Neural-network predictions for possibly hypothetical materials.

Task: estimate the ML-DFT (r2SCAN) result for Mg2AgGaAs2 (Pbam, No. 55).
Answer: free-carrier plasma frequency 1.13 eV

Task: estimate the ML-DFT (r2SCAN) result for the neutral point defect V_{S} in ordered ZnSe0.5S0.5 (P3m1, No. 156) (S-rich regime).
Answer: energy of formation 4.02 eV

Q: What does ML-DFT (r2SCAN) give for amorphous 63SiO2-37SrO (mol%) (remark: a learned potential made the glass)?
A: The energy of formation per atom is -3.09 eV per atom.

Task: estimate the ML-DFT (r2SCAN) result for TiTa4N5 (R-3m, No. 166).
Answer: formation energy -1.30 eV per atom

Q: What does ML-DFT (r2SCAN) give for YNi in contact with CdS(0001)?
A: The areal energy density of the interface is -2.25 J m⁻².

Task: estimate the ML-DFT (r2SCAN) result for a solid solution of antimony in nickel at a temperature of 600 K.
Answer: intergranular segregation free energy -0.74 eV

Q: What does ML-DFT (r2SCAN) give for largely disordered PtZr on amorphous SiO2 (remark: a learned potential made the glass)?
A: The work of separation with slabs frozen at the interface geometry is 2.71 J m⁻².

Task: estimate the ML-DFT (r2SCAN) result for CoSc5Se4 (I4/m, No. 87).
Answer: estimated band gap Eg 0.00 eV

Task: estimate the ML model of the study of adsorption in HSE06 (starting from r2SCAN's structures) result for the (311) surface of Ti2NbTeSe8 (C2/c).
Answer: HSE06 adsorption energy of OH 0.27 eV

Q: What does ML-DFT (r2SCAN) give for YPb2 in contact with ZnO(000-1)?
A: The areal energy density of the interface is -2.89 J m⁻².

Task: estimate the ML-hybrid DFT (HSE06) result for HgTe2 (Pbca, No. 61).
Answer: formation energy -0.09 eV per atom

Task: estimate the ML-r2SCAN+rVV10 with HSE06 band edges result for a B32 LiGa(100)/hexagonal perovskite Ba5Nb4O15(0001) Schottky contact (remark: this method failed a lab check).
Answer: n-type SBH 0.37 eV

Task: estimate the ML-DFT (r2SCAN) result for Cu14ScGa (P4/mmm, No. 123).
Answer: free-carrier plasma frequency 5.53 eV

Task: estimate the ML-r2SCAN+rVV10 result for TlGaCl5 (P-1, No. 2).
Answer: estimated band gap Eg 2.24 eV

Q: What does ML-hybrid DFT (HSE06) give for Be3Ge2H20C9N2 (C2, No. 5)?
A: The estimated band gap Eg is 4.82 eV.

Q: What does ML-DFT (r2SCAN) give for crystalline Sc on amorphous ZrO2 with 4.5 O/nm² between them (remark: a learned potential made the glass; this method failed a lab check)?
A: The EWF is 3.41 eV.

Task: estimate the ML-DFT (r2SCAN) result for Ru5Sn3 (112) (I4/mcm, No. 140).
Answer: surface energy 1.42 J m⁻²

Q: What does ML-DFT (r2SCAN) give for the neutral point defect V_{Se} in Ac2TeSe2 (I-42d, No. 122) (Se-rich regime)?
A: The energy of formation is 4.61 eV.

Task: estimate the ML-HSE06+SOC result for the AlP0.75As0.25/Ge0.75Si0.25 interface, coherently strained to (001)-oriented GaAs (remark: this method failed a lab check).
Answer: conduction band step from the first layer to the second layer 0.33 eV

Q: What does ML-DFT (r2SCAN) give for the (01-15) surface of Co4Pt3Sb (R-3m)?
A: The workfunction is 4.69 eV.

Q: What does ML-DFT (r2SCAN) give for DyCaCu4 (F-43m, No. 216)?
A: The bulk modulus B is 86 GPa.

Task: estimate the ML-DFT (r2SCAN) result for a solid solution of sulfur in aluminum at a temperature of 750 K.
Answer: intergranular segregation free energy -1.03 eV

Task: estimate the ML-r2SCAN+rVV10 with HSE06 band edges result for monolayer MoSi2N4 on Td-MoTe2 (remark: this method failed a lab check).
Answer: n-type SBH 1.03 eV

Q: What does ML-DFT (r2SCAN) give for amorphous SiO2/HfO2 with a mixed-oxide dipole layer (50% Tc, 50% Ge) (remark: a learned potential made the glass; this method failed a lab check; the HfO2 is largely crystalline)?
A: The Vt shift is -0.165 V.

Q: What does ML-r2SCAN+rVV10 give for a-Ge20Se58Te22 (remark: a learned potential made the glass)?
A: The mass density is 4.56 g/cm^3.

Q: What does an ML model of the study of adsorption in HSE06+D4 (starting from r2SCAN's structures) give for the (001) surface of Ca3AlAu2 (Cmcm)?
A: The energy change on oxygen adsorption using the HSE06 hybrid functional with Grimme's D4 dispersion is -2.40 eV.

Q: What does ML-r2SCAN on a learned potential's paths give for migration of the selenium vacancy in Zr6PdSe2 (P-62m, No. 189) (path: the easiest)?
A: The activation barrier for hopping is 1.65 eV.

Task: estimate the ML-DFT (r2SCAN) result for K2Sr2(SO4)3 (P213).
Answer: me* 0.55 m₀

Q: What does ML-r2SCAN+rVV10 give for CuSiSn (P-3m1)?
A: The estimated band gap Eg is 0.00 eV.

Task: estimate the ML-r2SCAN+rVV10 with HSE06 band edges result for orthorhombic SnS(100)/cubic Si(100).
Answer: valence band step from the substrate to the film -0.16 eV

Q: What does ML-r2SCAN with HSE06 band edges give for TiB2 on In2AsP(001) (remark: this method failed a lab check)?
A: The n-type SBH is -0.04 eV.

Task: estimate the ML-hybrid DFT (HSE06) result for a-Si10Se62Te28 (remark: a learned potential made the glass).
Answer: estimated band gap (tail states excluded) 1.77 eV